## Sn2MnS3 (space group Pnma, No. 62)
ML-r2SCAN+rVV10 results
formation enthalpy with spin-orbit coupling: -0.62 eV atom⁻¹

## Ca2Au2Ga (space group Immm)
ML-r2SCAN results
A^U: 0.78

## SnLa3Ra3S10 (space group P4/nmm, No. 129)
ML-r2SCAN results
vibrational zero-point energy: 28.4 meV atom⁻¹

## Cu2Nb6ScY3 (space group I2_12_12_1, No. 24)
ML-r2SCAN results
second-order elastic constant C33: 156 GPa

## Mn3W (space group P6_3/mmc, No. 194)
ML-r2SCAN results
imaginary part of the dielectric constant due to interband transitions at 1.5 eV: 33.0

## Hg4ZnTl3Rb5F24 (space group P4_2nm, No. 102)
ML-r2SCAN shifted to the HSE06 gap results
nc(589 nm): 1.60

## Hf5Ge2Si3O20 (space group I-4, No. 82)
ML-HSE06 results
high-frequency polarizability α∞: 37.0 Å³ per formula unit

## Au2Ag3Sr2 (space group C2/m, No. 12)
ML-r2SCAN results
second-order elastic constant C11: 80 GPa

## AuNi3Na4F12 (space group P2_1/c, No. 14)
ML-r2SCAN shifted to the HSE06 gap results
long-wavelength refractive index: 1.569

## ScZn2Pt5 (space group I4/mmm)
ML-r2SCAN results
DOS(EF) (with SOC): 0.429 per eV per atom

## KHf5Sb3 (space group P4/m, No. 83)
ML-r2SCAN results
volume-normalised absorption cross-section of a small spherical particle in water over 700–1350 nm: 6.12 μm²/μm³

## Nb (110) on a Rb2Se (111) substrate
ML-r2SCAN+rVV10 results
interfacial dipole shift: 3.61 eV

## Rb2TeI6 (space group Fm-3m)
ML-r2SCAN+rVV10 and r2SCAN results
total infrared absorption intensity: 893 km/mol

## ScAl3 (100) on a Si (111) substrate
ML-r2SCAN+rVV10 results
interfacial dipole shift: -0.62 eV

## Ag12NbSb3Br2Cl6F24 (space group Imm2, No. 44)
ML-r2SCAN shifted to the HSE06 gap results
direct optical absorption onset E_onset at 1 μm⁻¹: 3.16 eV

## PdSc2CaO6 (space group R3, No. 146)
ML-r2SCAN results
absolute value of the hydrostatic piezoelectric modulus dh: 2.74 pC/N

## Ag3Cu4V4Zr4Y (space group P-3m1, No. 164)
ML-r2SCAN results
d ln M/d ln V: 1.82

## ZnFe2Sr3O9 (space group P-3m1, No. 164)
ML-r2SCAN+U results
spectral position of the reflectivity minimum: 610 nm

## Ru2Al6Sc2Zr9 (space group P-1, No. 2)
ML-r2SCAN results
imaginary part of the dielectric constant due to interband transitions at 0.75 eV: 50.4

## Al5Sc11AsP3 (space group R-3m, No. 166)
ML-r2SCAN results
volume-normalised absorption cross-section of a small spherical particle in water over 400–700 nm: 17.5 μm²/μm³

## TaSrGeN3 (space group C2/m, No. 12)
ML-r2SCAN with spin–orbit coupling results
spin-orbit-induced spin splitting in the valence band: 0.00 meV

## Ba8AgIn2 (space group P63/mmc), (11-28) surface
ML-r2SCAN results
isotropic surface stress f (tensile positive): 0.30 N/m

## Al4ScLa (space group F-43m, No. 216)
ML-r2SCAN results
CIELAB lightness: 82.8

## Ga8Sn2GePC4 (space group R-3m)
ML-r2SCAN results
imaginary part of the dielectric constant due to interband transitions at 1 eV: 15.5